Output of a DFT surrogate for materials that may not exist (not first-principles results).

formula, theory, remark, result
diamond (100) covered by NbRh₃, ML-r²SCAN with HSE06 band edges, this method failed a lab check, electron barrier height 4.31 eV
interface of AlGaN (Al fraction 0.625) with In₀.₁₈₇₅Al₀.₅Ga₀.₃₁₂₅N (substrate: AlN(0001)), ML-HSE06 + spin-orbit coupling, this method failed a lab check, valence band lineup (first layer measured from the second layer) -0.49 eV